{"formula": "1T-Gd₂CBr₂", "xc": "ML-r2SCAN and HSE06", "high-frequency dielectric constant": 6.82}